Compound & Symmetry & System & Functional & Remark & Result \\
\hline
SrLuGaSi2Pd3 & R3m & - & ML-r²SCAN & - & plasma frequency 4.91 eV \\
face-centered cubic metallic rhodium & - & dilute solid solution of titanium & ML-r²SCAN & - & heat of solution from its element -2.68 eV \\
ordered K2Si0.5Ge0.5Te5 & Amm2 & As substituting for Te (As_Te) & ML-HSE06 & further charges may be stable & transition level above valence band (0/-1) 0.66 eV \\
a-Si0.9Sc0.1O1.95 deposited on 4H-SiC & - & - & ML-r2SCAN with hybrid band edges & a learned potential made the glass; this method failed a lab check & electron barrier 2.94 eV \\
Y5Si3 contact to InAlP2(001) & - & - & ML-r2SCAN with HSE06 band edges & this method failed a lab check & electron barrier 0.79 eV \\
HgIn2Mg3Rb2GeTe8 & P-1 & - & ML-r2SCAN+rVV10 & - & formation energy -0.73 eV per atom \\
yttrium silicon oxide glass (Y0.69Si0.31O1.655) & - & - & ML-r2SCAN+rVV10 & a learned potential made the glass & formation energy -3.61 eV/atom \\
BaBe6 & Pm-3m & neutral Ba vacancy, Ba-rich & ML-r²SCAN & - & formation energy 2.95 eV \\
amorphous Si20Te63Sb17 & - & - & ML-HSE06 & a learned potential made the glass & predicted gap without tail states 1.57 eV \\
intermetallic Sr4HfZn7Sn10 & I4/mmm & - & ML-PBEsol & - & resistivity at 300 K 42.0 μΩ cm \\
Cs3CuSn4WSeS8 & P-1 & - & ML-r2SCAN+rVV10, without spin-orbit coupling, averaged at 300 K, over all directions & - & mean hole mass 2.81 mₑ \\
intermetallic Ru4Ga3Sn & P4/mmm & (001) face & ML-PBEsol & - & surface energy 1.98 J/m² \\
glassy Co-Hf-Zr (27 at.% Hf and 9 at.% Zr, balance Co) & - & - & ML-r²SCAN & a learned potential made the glass & formation energy -0.12 eV/atom \\
CuSmMgO3Cl & P4/nmm & - & ML-r²SCAN & - & shear modulus 50 GPa \\
intermetallic Cr6In7Mo6 & C2/m & - & ML-r²SCAN & - & formation energy 0.11 eV per atom \\
Rb3K4O2I3 & Immm & Rb migration by the vacancy mechanism, charge: 2, path: the easiest & ML-r2SCAN on a learned potential's paths & - & migration barrier 0.44 eV \\
intermetallic GdAu4Al4 & I4/m & (301) face & ML-r²SCAN & - & work function 4.17 eV \\
CdAg2GeTe3S & Cm & Ag vacancy (V_Ag) & ML-HSE06 & further charges may be stable & transition level above valence band (0/-1) 0.04 eV \\
lanthanum tantalum rhodium germanide La2TaRh4Ge3 & P-4m2 & - & ML-r²SCAN & - & shear modulus 44.3 GPa \\
silicon aluminum strontium oxide glass (Si0.66Al0.29Sr0.05O1.805) & - & - & an ML model of a learned potential & - & density 2.43 g/cm³ \\
Gd3Si5 contact to indium arsenide (110) & - & - & ML-r²SCAN & - & interface energy -0.14 J/m² \\
1L-ZrS2/PtTe interface & - & - & ML-r2SCAN+rVV10 & - & unrelaxed work of separation 0.29 J/m² \\
crystalline Hf3WN4 gate electrode on a-Al2O3 & - & - & ML-r²SCAN & a learned potential made the glass & unrelaxed work of separation 1.05 J/m² \\
La5Y10TeIr4Pt2Se2 & Pnma & - & ML-r²SCAN & - & formation energy -1.13 eV per atom \\